Rough figures, taken from calculations and perturbed at random

## θ-aluminium oxide, La hopping between interstitial positions, triply positive
approximate DFT-r2SCAN results
migration barrier (along [0 1 0]): 1.8 eV

## In2O3 in Ia-3, Be migration by the vacancy mechanism, bixbyite, on In's site, paired with a vacancy of In, charge -4
approximate DFT-r2SCAN results
remark: The guest and the vacancy have formal charges of one sign, so they may repel, and be kept together only by the definition
migration barrier (in all three dimensions): 2.13 eV